According to ML-r2SCAN meta-GGA, Y₂Sc₂Ta₅Ge₁₂ (P2/m, no. 10) has a K0 of 129 GPa.

At the ML model of a dielectric-dependent hybrid with spin–orbit coupling level, LaGa0.75Sc0.25O3/KNbO3 on SrZrO3(001) (remark: this method failed a lab check) shows a conduction band offset ΔEc (positive if lower in LaGa₀.₇₅Sc₀.₂₅O₃) of -3.12 eV.

At the ML-r2SCAN meta-GGA level, the Zr₂AsGe₂(0001) surface (P6̄m2, no. 187) shows a specific surface energy of 0.90 J/m².

At the ML-r2SCAN meta-GGA level, a dilute La solute in Nb (Im-3m) shows a dissolution energy from the elemental solute of 2.02 eV.

At the ML-r2SCAN+rVV10 level, Zr(0001) on TaN-terminated tungsten carbide-type TaN(101̄1) (remark: this method failed a lab check) shows a work of separation of 4.11 J/m².

According to ML-HSE06 hybrid DFT, the Sr₄MgV₄HgO₁₆(100) surface (C2/c, no. 15) (from the bulk band edges) has an IP of 7.44 eV.

According to ML-r2SCAN+rVV10, amorphous (La₂O₃)₀.₄₄₉(ZrO₂)₀.₅₅₁ (remark: a learned potential made the glass) has an elastic modulus of 96 GPa.

At the ML-r2SCAN+U level, Nb₂WO₆ (P4₂/mnm, no. 136) (at a temperature of 300 K) shows a κ_lat without phonon-isotope scattering of 9.2 W/m-K.

According to ML-r2SCAN with HSE06 band edges, Zr₂Ag on Si(111) (remark: this method failed a lab check) has an n-SBH of 0.27 eV.

At the ML-r2SCAN meta-GGA level, BaZn₂Al₄ (Cmmm, no. 65) shows a K0 of 57 GPa.

According to an ML model of the study of a defect (r2SCAN+rVV10, against HSE06's band edges), an interstitial hydrogen atom in AgCuInGaTe₄ (I4̄, no. 82) (remark: further charges may be stable) has an energy of formation of the defect with the Fermi energy at the gap centre, in the growth limit that favours it of 1.88 eV.

According to ML-r2SCAN meta-GGA, the (101) surface of Sc6C (Imma) has an E_vac − EF of 3.47 eV.

At the ML-r2SCAN+rVV10 with HSE06 band edges level, Ir₂P(110)/ZnSe(110) (remark: this method failed a lab check) shows an n-SBH of 0.84 eV.

According to ML-r2SCAN+rVV10, As₂TeO₆ (R3, no. 146) has an effective mass of electrons of 1.25 mₑ.

According to ML-HSE06 hybrid DFT, PbHfSe4 (P21) has an estimated Eg of 0.71 eV.

At the ML-r2SCAN meta-GGA level, a dilute Sc solute in fcc Al shows a dissolution energy from the elemental solute of -1.22 eV.

According to ML-r2SCAN meta-GGA, the (010) surface of Ga2N (P21212) has an E_vac − EF of 4.32 eV.

At the ML-r2SCAN+D3 level, amorphous Ge₂₀As₁₉Se₆₁ (at.%) (remark: a learned potential made the glass) shows a formation energy of -0.11 eV/atom.

According to ML-r2SCAN+rVV10, amorphous In51Si40Ge9 oxide (remark: a learned potential made the glass) has a density of 4.79 g/cc.

At the ML-r2SCAN meta-GGA level, Sc2Hf4Ga3C3 (C2/c) shows an E_form of -0.84 eV/atom.

According to ML-r2SCAN+rVV10, MgAl₂I₈ (C2/m, no. 12) has an effective mass of electrons of 0.75 mₑ.

According to ML-r2SCAN meta-GGA, LaPd₂Ag₄ (P2₁/m, no. 11) has a modulus of rigidity of 25.4 GPa.

According to ML-r2SCAN+rVV10, a Ru(101̄0) contact to monolayer antimonene has a rigid work of separation of 3.65 J/m².

At the ML-r2SCAN meta-GGA level, LaPrY₆Zn₄ (P1̄, no. 2) shows a plasma frequency ωp of 1.88 eV.